Formula; Functional; Remark; Result
Ge–HgZnSe (6.25% Hg) heterointerface on a (001) In0.25Ga0.75As substrate; ML-HSE06 + SOC; this method failed a lab check; valence band lineup (Ge measured from Hg0.0625Zn0.9375Se) 1.35 eV
In0.5Ga0.5As/In0.25Al0.75As0.625Sb0.375 on InP(001); ML-HSE06 + SOC; this method failed a lab check; valence band lineup (In0.5Ga0.5As measured from In0.25Al0.75As0.625Sb0.375) -0.07 eV
InAs–InGaP (18.75% In) heterointerface on a (001) InP substrate; ML-HSE06 + SOC; this method failed a lab check; valence band lineup (InAs measured from In0.1875Ga0.8125P) 0.27 eV
SiGe (15.625% Ge)–In0.125Al0.875As0.375P0.625 heterointerface on a (001) Ge substrate; ML-HSE06 + SOC; this method failed a lab check; valence band lineup (Si0.84375Ge0.15625 measured from In0.125Al0.875As0.375P0.625) 0.65 eV